Estimates, from a fitted model

Columns: ML-estimated Young's modulus [GPa]; ML-estimated average atomic volume [Å³]; ML-estimated Debye temperature [K]; ML-estimated melting point [K]
Ge2P2Se, 63, 22, 293, 1000
SrSn2 (Fd-3m, #227), 51, 32, 206, 1100
Ta5GeB2, 386, 14.1, 417, 2900
C0.891In0.099Ta, 385, 12.0, 459, 3100
C8H14LiSbSe2, 12.5, 11.6, 227, 430
MnV2C, 277, 10.9, 581, 2000
HfNiGa (P-62m, #189), 216, 15.4, 343, 1600
DyFe2HO9W3, 160, 11.4, 370, 1600